Surrogate-model predictions

Compound; Space group; Case; Method; Remark; Result
bixbyite In2O3; -; C_In-C_O pair; ML-predicted HSE06; -; binding energy in the neutral charge state 3.28 eV
bulk 2H-WS2; -; Sb(i) [-1]; ML-predicted r2SCAN; -; kinetic barrier to long-range diffusion 0.93 eV
zinc-blende GaP; F-43m; nearest-neighbor pair of Mg substituting for Ga and a Ba_Ga substitution; ML-estimated HSE06; shallow levels aren't counted; position of the +1/0 level above the VBM 0 eV
hexagonal La2O3; P-3m1; complex of the Ga_La substitutional defect and the Sn_La substitutional defect at nearest-neighbour separation; estimated HSE06; -; equilibrium binding energy at mid-gap 0.32 eV
4H-SiC; -; complex of an extra Cu atom between lattice sites and Al at a site normally held by Si at nearest-neighbour separation; ML-predicted HSE06; -; fixed-charge binding energy for Al_Si(-1) + Cu_i(+1) → Al_Si–Cu_i(0) 0.85 eV
wurtzite AlN; P63mc; single Sr atom replacing Al with the Se_N substitutional defect as its nearest neighbour; estimated HSE06; -; binding energy at E_F = mid-gap 0.66 eV
diamond cubic Si; -; complex of vanadium at an interstitial site and C at an interstitial site; ML-predicted HSE06; -; complex binding energy (> 0 is attractive) for (C(i)–vanadium(i))^{0} formed from C(i)^{0} + vanadium(i)^{0} 2.29 eV
wurtzite GaN; P63mc; one Ga atom in an interstitial position and Y occupying one Ga site side by side; surrogate HSE06; -; binding energy associated with Y_Ga(0) + Ga_i(+3) → Y_Ga–Ga_i(+3) 1 eV